Estimated by a model fitted to DFT

Crystal  Theory  Remark  Work of separation [J/m²]
Pa-3 SrN2O6(100) on I4/mmm CaO2(001)  ML-estimated r²SCAN+rVV10  -  0.35
Cmcm Zr3AlN(010) on I41/amd HfSiO4(101)  ML-estimated r²SCAN+rVV10  this method failed a lab check: work of separation  2.25
V5Si3(101)/CaTi2O4(010) stack  ML-estimated r²SCAN+rVV10  -  2.37
CoAl(110)/ZrOS(110) stack  ML-estimated r²SCAN+rVV10  this method failed a lab check: work of separation  1.67
ScNbO4(010)/BaAgSb(10-10) stack  ML-estimated r²SCAN+rVV10  -  0.63
TmIn3(111)/NbC(100) stack  ML-estimated r²SCAN+rVV10  -  1.61
BP(111)A/YCuO2(11-20) stack  ML-estimated r²SCAN+rVV10  -  1.72
Pnma LaScO3(001) on F-43m ZnSe(100)  ML-estimated r²SCAN+rVV10  -  0.93
LuIr2(111)/ZrTe(10-10) stack  ML-estimated r²SCAN+rVV10  -  1.7
KAlF4(001)/Sr4As2O(001) stack  ML-estimated r²SCAN+rVV10  -  0.49
HfB12(100)/ThN(100) stack  ML-estimated r²SCAN+rVV10  -  3.92
HoTl(110)/Co2MnGa(100) stack  ML-estimated r²SCAN+rVV10  -  3.17
Mo5Si3(100)/CaTe(100) stack  ML-estimated r²SCAN+rVV10  this method failed a lab check: work of separation  1.52
NaAlF4(010)/MgSe(100) stack  ML-estimated r²SCAN+rVV10  -  0.25
CoSi2(110)/LaCd(100) stack  ML-estimated r²SCAN+rVV10  -  3.12
Ag2SO4(001)/CaCO3(0001) stack  ML-estimated r²SCAN+rVV10  -  0.94
CrB4(100)/cubic ZnS(110) stack  ML-estimated r²SCAN+rVV10  this method failed a lab check: work of separation  2.61
ZnO(0001)B/SrZnO2(001) stack  ML-estimated r²SCAN+rVV10  -  1.81
InTe(111)/Ca(111) stack  ML-estimated r²SCAN+rVV10  -  2
Si(111)/FeF2(001) stack  ML-estimated r²SCAN+rVV10  -  1.71
NbB2(10-11)/Ni(110) stack  ML-estimated r²SCAN+rVV10  -  3.64
Hf2S(10-10)/Sn(101) stack  ML-estimated r²SCAN+rVV10  -  1.86
Pnnm CuSe2(101) on Pnma ThS2(100)  ML-estimated r²SCAN+rVV10  this method failed a lab check: work of separation  0.29
I41/amd Mo2N(100) on Im-3m K(110)  ML-estimated r²SCAN+rVV10  -  0.87
Co2MnGe(111)/WSe2(0001) stack  ML-estimated r²SCAN+rVV10  this method failed a lab check: work of separation  1.15
hexagonal NbN(10-11)/La2BiO2(103) stack  ML-estimated r²SCAN+rVV10  -  2.01
Pm-3n Mo3Ge(100) on Pm-3n Nb3Ge(100)  ML-estimated r²SCAN+rVV10  -  4.76
FeNi(001)/CoGa(110) stack  ML-estimated r²SCAN+rVV10  -  4.06
Ir(111)/SrIn2O4(001) stack  ML-estimated r²SCAN+rVV10  this method failed a lab check: work of separation  1.77
RbGeI3(110)/BiInO3(010) stack  ML-estimated r²SCAN+rVV10  -  0.44
Fd-3m LaRh2(111) on I-42m V3S(101)  ML-estimated r²SCAN+rVV10  -  2.86
Bi(0001)/YAg(110) stack  ML-estimated r²SCAN+rVV10  -  1.36